{"compound": "amorphous SrO on InGaAs2", "method": "ML-r2SCAN with hybrid band edges", "remark": "a learned potential made the glass; this method failed a lab check", "electron barrier height [eV]": 1.8}
{"compound": "film of a-Ga0.6Zr0.4O1.7 on InP", "method": "ML-r2SCAN with hybrid band edges", "remark": "a learned potential made the glass; this method failed a lab check", "electron barrier height [eV]": 1.5}
{"compound": "film of a-Nb0.6Sc0.4O1.8N0.2 on 4H-SiC", "method": "ML-r2SCAN with hybrid band edges", "remark": "a learned potential made the glass; this method failed a lab check", "electron barrier height [eV]": -0.4}
{"compound": "film of a-Mg0.6Ge0.4O1.4 on monolayer MoS2", "method": "ML-r2SCAN with hybrid band edges", "remark": "a learned potential made the glass; this method failed a lab check", "electron barrier height [eV]": 1.9}
{"compound": "film of a-Y0.6La0.4O1.29N0.14 on GaN", "method": "ML-r2SCAN with hybrid band edges", "remark": "a learned potential made the glass; this method failed a lab check", "electron barrier height [eV]": 1.3}
{"compound": "film of a-Tm0.6In0.4O1.8N0.2 on 4H-SiC", "method": "ML-r2SCAN with hybrid band edges", "remark": "a learned potential made the glass; this method failed a lab check; 4f levels left out", "electron barrier height [eV]": -1.1}
{"compound": "film of a-Si0.6Pr0.4O1.8 on monolayer MoS2", "method": "ML-r2SCAN with hybrid band edges", "remark": "a learned potential made the glass; this method failed a lab check; 4f levels left out", "electron barrier height [eV]": 3.1}
{"compound": "film of a-Sm0.8Pa0.2O1.7 on Si3Ge", "method": "ML-r2SCAN with hybrid band edges", "remark": "a learned potential made the glass; this method failed a lab check; 4f levels left out", "electron barrier height [eV]": 1.8}
{"compound": "film of a-Si0.6Pr0.4O1.1N0.47 on 4H-SiC", "method": "ML-r2SCAN with hybrid band edges", "remark": "a learned potential made the glass; this method failed a lab check; 4f levels left out", "electron barrier height [eV]": 1.4}
{"compound": "film of a-Sc2Ti2O7 on GaN", "method": "ML-r2SCAN with hybrid band edges", "remark": "a learned potential made the glass; this method failed a lab check", "electron barrier height [eV]": 1.0}
{"compound": "film of a-B0.6Ta0.4O1.9 on Si", "method": "ML-r2SCAN with hybrid band edges", "remark": "a learned potential made the glass; this method failed a lab check", "electron barrier height [eV]": 1.1}
{"compound": "amorphous Si0.9Mg0.1O1.16N0.5 on GaN", "method": "ML-r2SCAN with hybrid band edges", "remark": "a learned potential made the glass; this method failed a lab check", "electron barrier height [eV]": 3.2}
{"compound": "film of a-Ge2Nb2O9 on 4H-SiC", "method": "ML-r2SCAN with hybrid band edges", "remark": "a learned potential made the glass; this method failed a lab check", "electron barrier height [eV]": 0.3}
{"compound": "film of a-Mg0.8Al0.2O1.1 on Si3Ge", "method": "ML-r2SCAN with hybrid band edges", "remark": "a learned potential made the glass; this method failed a lab check", "electron barrier height [eV]": 1.8}
{"compound": "amorphous Mg0.7Al0.3O0.84N0.21 on InAs", "method": "ML-r2SCAN with hybrid band edges", "remark": "a learned potential made the glass; this method failed a lab check", "electron barrier height [eV]": 2.6}
{"compound": "film of a-P2O3 on Ge", "method": "ML-r2SCAN with hybrid band edges", "remark": "a learned potential made the glass; this method failed a lab check", "electron barrier height [eV]": 4.6}
{"compound": "film of a-B0.6Y0.4O1.5 on InAs", "method": "ML-r2SCAN with hybrid band edges", "remark": "a learned potential made the glass; this method failed a lab check", "electron barrier height [eV]": 4.3}
{"compound": "film of a-Sm2O3 on InP", "method": "ML-r2SCAN with hybrid band edges", "remark": "a learned potential made the glass; this method failed a lab check; 4f levels left out", "electron barrier height [eV]": 2.1}
{"compound": "film of a-Ta2O5 on GaP", "method": "ML-r2SCAN with hybrid band edges", "remark": "a learned potential made the glass; this method failed a lab check", "electron barrier height [eV]": 0.6}
{"compound": "film of a-Al0.6Si0.4N1.13 on monolayer MoSe2", "method": "ML-r2SCAN with hybrid band edges", "remark": "a learned potential made the glass; this method failed a lab check", "electron barrier height [eV]": 1.3}
{"compound": "amorphous Ti0.9Ta0.1O2.05 on Ge", "method": "ML-r2SCAN with hybrid band edges", "remark": "a learned potential made the glass; this method failed a lab check", "electron barrier height [eV]": 1.1}
{"compound": "film of a-Zr0.7Tb0.3O1.85 on GaN", "method": "ML-r2SCAN with hybrid band edges", "remark": "a learned potential made the glass; this method failed a lab check; 4f levels left out", "electron barrier height [eV]": 1.4}
{"compound": "film of a-B0.8Hf0.2O1.37N0.15 on monolayer MoTe2", "method": "ML-r2SCAN with hybrid band edges", "remark": "a learned potential made the glass; this method failed a lab check", "electron barrier height [eV]": 2.3}
{"compound": "film of a-Ta0.8Sm0.2O2.3 on 4H-SiC", "method": "ML-r2SCAN with hybrid band edges", "remark": "a learned potential made the glass; this method failed a lab check; 4f levels left out", "electron barrier height [eV]": 0.3}